## Ge/In0.0625Al0.25Ga0.6875P on GaAs(001)
ML-HSE06+SOC results
remark: this method failed a lab check
conduction band offset of In0.0625Al0.25Ga0.6875P with respect to Ge: -0.02 eV

## interface of In0.75Al0.0625Ga0.1875As with Ga0.5In0.5As, (001) orientation, at the in-plane lattice constant of InP
ML-HSE06+SOC results
remark: this method failed a lab check
conduction band offset of In0.5Ga0.5As with respect to In0.75Al0.0625Ga0.1875As: 0.06 eV

## interface of Al0.375In0.625As with In0.5Al0.125Ga0.375As, (001) orientation, at the in-plane lattice constant of In0.4375Al0.5625P
ML-HSE06+SOC results
remark: this method failed a lab check
conduction band offset of In0.5Al0.125Ga0.375As with respect to In0.625Al0.375As: -0.20 eV

## interface of Ga0.6875In0.3125As with Zn0.8125Mg0.1875S0.5Se0.5, (001) orientation, at the in-plane lattice constant of GaAs
ML-HSE06+SOC results
remark: this method failed a lab check
conduction band offset of Zn0.8125Mg0.1875S0.5Se0.5 with respect to In0.3125Ga0.6875As: 0.51 eV

## interface of Ga0.5625In0.4375P with InP, (001) orientation, at the in-plane lattice constant of GaAs
ML-HSE06+SOC results
remark: this method failed a lab check
conduction band offset of InP with respect to In0.4375Ga0.5625P: -0.35 eV

## interface of Ga0.9375Al0.0625As with Al0.25Ga0.75As0.875Sb0.125, (001) orientation, at the in-plane lattice constant of GaAs
ML-HSE06+SOC results
remark: this method failed a lab check
conduction band offset of Al0.25Ga0.75As0.875Sb0.125 with respect to Al0.0625Ga0.9375As: 0.15 eV

## Si0.0625Ge0.9375/Si0.5Ge0.5 on ZnS0.375Te0.625(110)
ML-HSE06+SOC results
remark: this method failed a lab check
conduction band offset of Si0.5Ge0.5 with respect to Si0.0625Ge0.9375: 0.03 eV

## interface of GaSb0.6875As0.3125 with Al0.875In0.125As, (001) orientation, at the in-plane lattice constant of GaAs
ML-HSE06+SOC results
remark: this method failed a lab check
conduction band offset of In0.125Al0.875As with respect to GaAs0.3125Sb0.6875: -0.07 eV